# Approximate values from a learned model

formula, space group, system, functional, remark, result
MnFe3Ge8, #123, -, ML-DFT (r2SCAN), -, cohesive energy 3.91 eV/atom
Gd4SnGe2, #122, -, ML-DFT (r2SCAN), -, interband ε2 (1.5 eV) 19.5
BaThP2S8, #135, -, ML-r2SCAN+rVV10, -, estimated gap slope with log volume -0.28 eV
Bi2BaMnO6, P21/c, -, ML-r2SCAN+U, -, Poisson ratio 0.306
Ta8Nb4Ga3Sb3N6, P-6m2, -, ML-DFT (r2SCAN), -, elastic constant (C44) 63.7 GPa
CoGd16Si15O48, #149, -, ML-hybrid DFT (HSE06), -, magnetic moment 0.117 μB/atom
Mg2Ti7O15, P21/m, -, ML-r2SCAN+U, -, mean sound speed 4.92 km/s
Fe(110)/MoC(10−10) interface, -, -, ML-r2SCAN+rVV10, this method failed a lab check, contact angle 33 degrees
Rb2LaYS4, #10, -, ML-r2SCAN+rVV10, -, estimated least direct gap 2.79 eV
Ca10Al8Ag7Pd4Au4, Pbam, -, ML-DFT (r2SCAN), -, interband ε2 (0.75 eV) 53
Se14H10O10, P-1, -, ML-r2SCAN with spin–orbit coupling, -, valence spin splitting 0.00 meV
La5Pt2Bi5, #164, -, ML-DFT (r2SCAN), -, Poisson ratio 0.309
SrYHfV4GaGe5, P1, -, ML-DFT (r2SCAN), -, colour CIELAB (L*) 74.5
Na2IrSn4, #166, -, ML-DFT (r2SCAN), -, estimated band gap with spin-orbit coupling 0.00 eV
Ag2MgSiSe4, #2, -, ML-r2SCAN+rVV10 and r2SCAN, -, hole Frohlich coupling 1.14
Ba9Sc12Te3O25, #123, -, ML-DFT (r2SCAN), -, highest polar longitudinal frequency 783 cm-1
RaEr2ZnSe2S3, #121, -, ML-DFT (r2SCAN), -, elastic constant (C11) 116 GPa
SrSnS3, #7, -, ML-DFT (r2SCAN), -, density 3.96 g/cm³
K3SrAc2O6, C2/m, -, ML-DFT (r2SCAN), -, mean interband ε2 from 800 to 2500 nm 0.2
YMg6La, #65, -, ML-DFT (r2SCAN), -, absorption of a small sphere in water (700 to 1350 nm) 4.68 μm²/μm³
AgCrO2, R-3m, at 300 K, ML-r2SCAN+U, -, lattice thermal conductivity 53 W/(m K)
FrNiAsO4, #148, -, ML-r2SCAN+U, -, elastic constant (C13) 27 GPa
LiGdS2, #166, -, ML-DFT (r2SCAN), -, transverse sound speed 2.50 km/s
Zn2Sn3Ga7, P2/m, -, ML-DFT (r2SCAN), -, states at Fermi level 0.362 per eV per atom
MoRh2Cu, P2/m, -, ML-DFT (r2SCAN), -, Young's modulus 269 GPa
Th6CrCoSe9O3, Pm, -, ML-DFT (r2SCAN), -, states at Fermi level 0.168 per eV per atom
Tl8PTe4S3, R-3m, -, ML-DFT (r2SCAN), -, lowest plasma frequency 2.61 eV
Bi3Si3O10F, #14, -, ML-DFT (r2SCAN), -, ionic permittivity 13.3
Pt2SrSi, #59, -, ML-DFT (r2SCAN), -, mean interband ε2 from 800 to 2500 nm 20.0
Hf2Mg2TiMnO9, P-1, -, ML-hybrid DFT (HSE06), -, magnetic moment 0.000 μB/atom
Ba2GaV2O8(OH), P21/m, -, ML-hybrid DFT (HSE06), -, refractive index 1.82
CsRb2At3, #129, -, ML-r2SCAN+rVV10 shifted to the HSE06 gap, -, refractive index at 589 nm (across c) 1.85